Machine-learning estimates, not calculations

{"compound": "NiSi(111) [Pnma]/Rb2PtS2(011) [Immm] stack", "method": "ML-estimated r2SCAN+rVV10", "remark": "this method failed a lab check: work of separation", "work of interfacial separation [J/m²]": 0.97}
{"compound": "NiSi2(110) [Fm-3m]/Cr2O3(10-11) [R-3c] stack", "method": "ML-estimated r2SCAN+rVV10", "remark": "this method failed a lab check: work of separation", "work of interfacial separation [J/m²]": 1.58}
{"compound": "TiGe2(001) [Fddd]/CsBr(100) [Pm-3m] stack", "method": "ML-estimated r2SCAN+rVV10", "remark": "this method failed a lab check: work of separation", "work of interfacial separation [J/m²]": 0.43}
{"compound": "NbB2(10-11) [P6/mmm]/Co2Si(001) [Pnma] stack", "method": "ML-estimated r2SCAN+rVV10", "work of interfacial separation [J/m²]": 3.83}
{"compound": "P6/mmm LaZn5(0001) on Fd-3m HfMo2(111)", "method": "ML-estimated r2SCAN+rVV10", "work of interfacial separation [J/m²]": 4.28}
{"compound": "P21/m PbTi3O7(001) on P63/mmc Li3P(0001)", "method": "ML-estimated r2SCAN+rVV10", "work of interfacial separation [J/m²]": 1.1}
{"compound": "LuIr2(110) [Fd-3m]/Tm(0001) [P63/mmc] stack", "method": "ML-estimated r2SCAN+rVV10", "work of interfacial separation [J/m²]": 4.47}
{"compound": "GeO2(10-10) [P3121]/Ca3VN3(010) [Cmcm] stack", "method": "ML-estimated r2SCAN+rVV10", "work of interfacial separation [J/m²]": 2.5}
{"compound": "Mg(0001) [P63/mmc]/K3OI(110) [Pm-3m] stack", "method": "ML-estimated r2SCAN+rVV10", "remark": "this method failed a lab check: work of separation", "work of interfacial separation [J/m²]": 0.21}
{"compound": "ZrSi2(001) [Cmcm]/RbTmS2(10-14) [R-3m] stack", "method": "ML-estimated r2SCAN+rVV10", "remark": "this method failed a lab check: work of separation", "work of interfacial separation [J/m²]": 0.88}
{"compound": "Fm-3m Co2FeAl(110) on I4/m Ti5Se4(100)", "method": "ML-estimated r2SCAN+rVV10", "work of interfacial separation [J/m²]": 1.81}
{"compound": "interface between Cu(001) and LaPO4(001)", "method": "ML-estimated r2SCAN+rVV10", "remark": "this method failed a lab check: a work of adhesion's change between two substrates", "work of separation (WoS) [J/m²]": 0.79}
{"compound": "I4/mcm KInTe2(110) on Pm-3m BaSnO3(100)", "method": "ML-estimated r2SCAN+rVV10", "work of interfacial separation [J/m²]": 0.91}
{"compound": "Hf5Al3N(10-10) [P63/mcm]/Pb2ZrTiO6(100) [I4mm] [perovskite (110)] stack", "method": "ML-estimated r2SCAN+rVV10", "remark": "this method failed a lab check: work of separation", "work of interfacial separation [J/m²]": 2.77}
{"compound": "TbZn(110) [Pm-3m]/YIr2(110) [Fd-3m] stack", "method": "ML-estimated r2SCAN+rVV10", "work of interfacial separation [J/m²]": 3.7}
{"compound": "GaGeTe(0001) [R-3m]/SrBr2(110) [P4/n] stack", "method": "ML-estimated r2SCAN+rVV10", "work of interfacial separation [J/m²]": 0.18}
{"compound": "NbB(001) [Cmcm]/Hf3AlN(001) [Cmcm] stack", "method": "ML-estimated r2SCAN+rVV10", "work of interfacial separation [J/m²]": 3.87}
{"compound": "interface between CuPd(110) and LiGaO2(100)", "method": "ML-estimated r2SCAN+rVV10", "remark": "this method failed a lab check: a work of adhesion's change between two substrates", "work of separation (WoS) [J/m²]": 1.74}
{"compound": "Fe(100) [Im-3m]/Pt2Si(112) [I4/mmm] stack", "method": "ML-estimated r2SCAN+rVV10", "work of interfacial separation [J/m²]": 3.8}
{"compound": "Pt3Si(110) [C2/m]/YGa2(0001) [P6/mmm] stack", "method": "ML-estimated r2SCAN+rVV10", "work of interfacial separation [J/m²]": 3.87}
{"compound": "BaZnF4(010) [Cmc21]/Ca2AsI(10-14) [R-3m] stack", "method": "ML-estimated r2SCAN+rVV10", "work of interfacial separation [J/m²]": 0.72}
{"compound": "I41md NbP(101) on R-3m KHoS2(0001)", "method": "ML-estimated r2SCAN+rVV10", "remark": "this method failed a lab check: work of separation", "work of interfacial separation [J/m²]": 0.36}
{"compound": "Ti2AlN(0001) [P63/mmc]/InF3(0001) [R-3c] stack", "method": "ML-estimated r2SCAN+rVV10", "remark": "this method failed a lab check: work of separation", "work of interfacial separation [J/m²]": 4.77}
{"compound": "SrN6(001) [Fddd]/PbS(100) [Fm-3m] stack", "method": "ML-estimated r2SCAN+rVV10", "work of interfacial separation [J/m²]": 0.29}
{"compound": "CsPbF3(110) [Pm-3m]/CuAlTe2(110) [I-42d] stack", "method": "ML-estimated r2SCAN+rVV10", "work of interfacial separation [J/m²]": 0.84}
{"compound": "Zr3O(0001) [R-3c]/Nb2GaC(0001) [P63/mmc] stack", "method": "ML-estimated r2SCAN+rVV10", "work of interfacial separation [J/m²]": 4.82}
{"compound": "PdP2O6(010) [Pmna]/BaHfN2(001) [P4/nmm] stack", "method": "ML-estimated r2SCAN+rVV10", "work of interfacial separation [J/m²]": 1.16}
{"compound": "VRh3(110) [Pm-3m]/Zr3AlN(010) [Cmcm] stack", "method": "ML-estimated r2SCAN+rVV10", "work of interfacial separation [J/m²]": 5.31}
{"compound": "W(100) [Pm-3n]/Nd2O2Se(0001) [P-3m1] stack", "method": "ML-estimated r2SCAN+rVV10", "remark": "this method failed a lab check: work of separation", "work of interfacial separation [J/m²]": 2.1}
{"compound": "La(0001) [P63/mmc]/Ni(111) [Fm-3m] stack", "method": "ML-estimated r2SCAN+rVV10", "work of interfacial separation [J/m²]": 3.55}
{"compound": "Pm-3m SrHg(100) on R-3 CaMgC2O6(10-14)", "method": "ML-estimated r2SCAN+rVV10", "remark": "this method failed a lab check: work of separation", "work of interfacial separation [J/m²]": 0.68}
{"compound": "Pnma Ca2Si(100) on Pnma Mg2SiO4(100)", "method": "ML-estimated r2SCAN+rVV10", "work of interfacial separation [J/m²]": 1.43}